{"formula": "rhombohedral GaF3 (01-12) grown on orthorhombic YF3 (010)", "xc": "ML-r2SCAN+rVV10", "minimum atom–atom distance between film and substrate [Å]": 1.91}
{"formula": "Fm-3m Ag(110) on P-3m1 Pr2O2Se(0001)", "xc": "ML-r2SCAN+rVV10", "minimum atom–atom distance between film and substrate [Å]": 2.35}
{"formula": "cubic BaTe (100) grown on CaCu5-type YCo5 (10-10)", "xc": "ML-r2SCAN+rVV10", "minimum atom–atom distance between film and substrate [Å]": 2.65}
{"formula": "orthorhombic Pd3Te2 (010) grown on hexagonal PtSn (10-10)", "xc": "ML-r2SCAN+rVV10", "minimum atom–atom distance between film and substrate [Å]": 2.58}
{"formula": "orthorhombic NiSi (011) grown on zircon-type YVO4 (110)", "xc": "ML-r2SCAN+rVV10", "minimum atom–atom distance between film and substrate [Å]": 1.66}
{"formula": "body-centered tetragonal In (101) grown on tetragonal HgCdTe2 (100) [zincblende (110)]", "xc": "ML-r2SCAN+rVV10", "minimum atom–atom distance between film and substrate [Å]": 2.91}
{"formula": "cubic LaS (100) grown on orthorhombic antiperovskite Ba3GeO (010)", "xc": "ML-r2SCAN+rVV10", "minimum atom–atom distance between film and substrate [Å]": 2.34}
{"formula": "Cmcm ZrGe2(010) on I4/mmm CsAuCl3(001)", "xc": "ML-r2SCAN+rVV10", "minimum atom–atom distance between film and substrate [Å]": 2.53}
{"formula": "monoclinic MoO2 (10-1) grown on tetragonal CdZnTe2 (100) [zincblende (110)]", "xc": "ML-r2SCAN+rVV10", "minimum atom–atom distance between film and substrate [Å]": 2.08}
{"formula": "monoclinic AlGa3N4 (010) [wurtzite (11-20)] grown on orthorhombic Ta3N5 (001)", "xc": "ML-r2SCAN+rVV10", "minimum atom–atom distance between film and substrate [Å]": 1.89}
{"formula": "tetragonal TiAl (110) grown on chalcopyrite ZnSnSb2 (101)", "xc": "ML-r2SCAN+rVV10", "minimum atom–atom distance between film and substrate [Å]": 2.61}
{"formula": "fcc Cu (110) grown on tetragonal CdZnTe2 (100) [zincblende (110)], fit 2", "xc": "ML-r2SCAN+rVV10", "minimum atom–atom distance between film and substrate [Å]": 2.51}
{"formula": "P42/n Ag4SiO4(110) on Fm-3m NaCl(110), fit 3", "xc": "ML-r2SCAN+rVV10", "minimum atom–atom distance between film and substrate [Å]": 2.24}
{"formula": "P6/mmm YSi2(11-20) on P-3m1 SrMg2Bi2(0001)", "xc": "ML-r2SCAN+rVV10", "minimum atom–atom distance between film and substrate [Å]": 2.65}
{"formula": "hexagonal Hf5Si3 (10-10) grown on cubic ScPtSb (110)", "xc": "ML-r2SCAN+rVV10", "minimum atom–atom distance between film and substrate [Å]": 2.60}
{"formula": "chalcopyrite CuAlTe2 (110) grown on β-SiB3 (110)", "xc": "ML-r2SCAN+rVV10", "minimum atom–atom distance between film and substrate [Å]": 2.07}